Surrogate-model predictions

1. monoclinic ZrO2 (space group P21/c), P on Zr's site next to Sr on Zr's site: surrogate hybrid DFT (HSE06) (remark: shallow levels aren't counted) transition level above valence band (+1/-1) 1.36 eV
2. β-Ga2O3 (space group C2/m), Mg on Ga's site next to interstitial F: ML-predicted hybrid DFT (HSE06) (remark: shallow levels aren't counted) transition level above valence band (+1/0) 0.49 eV
3. alpha-Al2O3 (space group R-3c), Si on Al's site next to interstitial Cr: surrogate hybrid DFT (HSE06) (remark: shallow levels aren't counted) transition level above valence band (+3/+2) 3.02 eV
4. alpha-quartz silicon(IV) oxide, Cu(Si)-Ga(Si) pair: ML-predicted hybrid DFT (HSE06) (remark: shallow levels aren't counted) transition level above valence band (-3/-4) 5.78 eV
5. 4H-SiC (space group P63mc), As on C's site next to F on C's site: estimated hybrid DFT (HSE06) (remark: shallow levels aren't counted) transition level above valence band (+4/+2) 0.28 eV